Surrogate-model predictions

Task: estimate the ML-r2SCAN+rVV10 result for a cubic LaCd(110)/cubic Cu₃VS₄(110) junction (remark: this method failed a lab check: work of separation).
Answer: work of separation 1.87 J m-2

Task: estimate the ML-r2SCAN+rVV10 result for a CsCl-type PrCd(100)/MAX-phase Ti₂AlN(0001) junction.
Answer: work of separation 2.68 J m-2

Task: estimate the ML-r2SCAN+rVV10 result for a fcc Pd(111)/tetragonal Sn(100) junction.
Answer: work of separation 3.29 J m-2

Q: What does ML-r2SCAN+rVV10 give for a TiSi₂(111) [Fddd]/fcc Al(111) junction?
A: The work of separation is 1.86 J m-2.

Task: estimate the ML-r2SCAN+rVV10 result for a cubic CaO(100)/TiO₂(101) [I4₁/amd] junction.
Answer: work of separation 1.08 J m-2

Task: estimate the ML-r2SCAN+rVV10 result for R-3m GeSb2Te4(0001) on Fddd Sc2S3(001).
Answer: work of separation 0.39 J m-2

Task: estimate the ML-r2SCAN+rVV10 result for a tetragonal NbAs(001)/hexagonal Ti(0001) junction.
Answer: work of separation 4.57 J m-2

Task: estimate the ML-r2SCAN+rVV10 result for P-3m1 Ge2As2Te5(0001) on Fddd RuAl2(001).
Answer: work of separation 1.17 J m-2

Q: What does ML-r2SCAN+rVV10 give for Pnma NiSi(011) on P63/mmc Pm(0001)?
A: The work of separation is 3.52 J m-2.

Task: estimate the ML-r2SCAN+rVV10 result for a cubic Ni₃Ge(110)/trigonal GaAsO₄(011̄2) junction (remark: this method failed a lab check: work of separation).
Answer: work of separation 1.55 J m-2

Task: estimate the ML-r2SCAN+rVV10 result for a TaN(101̄0) [P6̄2m]/rhombohedral GaF₃(011̄2) junction (remark: this method failed a lab check: work of separation).
Answer: work of separation 2.2 J m-2

Q: What does ML-r2SCAN+rVV10 give for an orthorhombic CaTiO₃(100)/pyrochlore Lu₂Sn₂O₇(110) junction?
A: The work of separation is 1.04 J m-2.

Q: What does ML-r2SCAN+rVV10 give for Ni(111) on ZrSiO4(100) (zircon structure) (remark: this method failed a lab check: a work of adhesion's change between two substrates)?
A: The work of separation is 1.14 J m-2.

Q: What does ML-r2SCAN+rVV10 give for a cubic MgAu(110)/cubic RbHgF₃(100) junction (remark: this method failed a lab check: work of separation)?
A: The work of separation is 3.31 J m-2.

Task: estimate the ML-r2SCAN+rVV10 result for an orthorhombic ZnGeN₂(010)/scheelite-type CaZnF₄(001) junction.
Answer: work of separation 1.94 J m-2

Q: What does ML-r2SCAN+rVV10 give for a cubic GeTe(111)/orthorhombic Ag₂BaSnSe₄(010) junction?
A: The work of separation is 0.47 J m-2.

Q: What does ML-r2SCAN+rVV10 give for Pm-3m MgPd(110) on P4/mmm CoPt(001)?
A: The work of separation is 3.49 J m-2.

Q: What does ML-r2SCAN+rVV10 give for a rock-salt TbN(100)/cubic Ag₂O(110) junction?
A: The work of separation is 2.21 J m-2.

Task: estimate the ML-r2SCAN+rVV10 result for an orthorhombic Zn₂SnO₄(010) [spinel (110)]/cubic SnF₃(110) junction.
Answer: work of separation 1.68 J m-2

Q: What does ML-r2SCAN+rVV10 give for a Cd(0001)/rock salt-type ZrC(110) stack (remark: this method has passed no lab check, and failed one on pairs that react)?
A: The work of separation is 2.32 J m-2.

Task: estimate the ML-r2SCAN+rVV10 result for a tetragonal ZnGeP₂(110)/antifluorite Na₂O(110) junction.
Answer: work of separation 1.55 J m-2

Q: What does ML-r2SCAN+rVV10 give for a rhombohedral RbTmO₂(101̄4)/monoclinic Cu₂GeS₃(010) junction?
A: The work of separation is 0.82 J m-2.

Task: estimate the ML-r2SCAN+rVV10 result for a hexagonal HfB₂(112̄0)/cubic MgPd(110) junction.
Answer: work of separation 2.98 J m-2

Q: What does ML-r2SCAN+rVV10 give for P4/nmm ZrS(001) on Cmcm ZrSi(010)?
A: The work of separation is 1.86 J m-2.